Every entry in this file is a machine-learned estimate of what the listed functional would return, not a calculated or measured result. Some random noise has been added.

We consider a layer of Rh(111) on a substrate of Ga2O3(010) (β-gallia structure) with N at 3.6 atoms per nm² sandwiched between them (remark: this method failed a lab check: a work of adhesion's change between two substrates), for which the estimated r2SCAN+rVV10 relaxed film-substrate work of separation is 1.6 J/m².
Modelling the Ni(111)/HfSiO4(100) (zircon structure) junction incorporating 7.7 atoms/nm² of N (remark: not checked against measurements) with estimated r2SCAN, one finds that the interfacial work of separation (both surfaces relaxed, impurity retained by the one that binds it more strongly) is about 0.70 J/m².
With the estimated r2SCAN functional, the work of separation (relaxed, with the impurity staying on whichever surface gives the lower energy) for the Ag(001)-on-SnO2(101) (rutile structure) interface carrying C at an areal density of 10.4 nm^-2 (remark: not checked against measurements) works out to 0.6 J/m2.
Going by estimated r2SCAN+rVV10, the separation energy per unit area (after relaxation, impurity kept on the side that minimizes the energy) for Ni(111) on N-ended ε-Fe2N-type Ta2N(11-21) with H at 10.8 atoms per nm² between them (remark: this method has passed no lab check, and failed one on pairs that react) should be 1.9 J/m2.
[estimated r2SCAN] The relaxed work of separation (impurity left on the energetically preferred surface) for Co(0001) bonded to N-ended MoN(11-20) (δ-MoN structure) with 11.6 atoms/nm² of B in between (remark: not checked against measurements) is 3.0 J/m².
In the case of Pb(111) deposited over a sheet density of 1.3e15 H atoms per cm² on MoSi2(001) (molybdenum disilicide structure) (remark: not checked against measurements), the interfacial work of separation (both surfaces relaxed, impurity retained by the one that binds it more strongly) from estimated r2SCAN is 0.26 J/m².
Estimated r2SCAN predicts the interfacial work of separation for Ni(001) bonded to Ta-ended ε-TaN-type TaN(0001) with 5.4e14 atoms/cm² of F in between (remark: not checked against measurements) to be 2.3 J/m2.
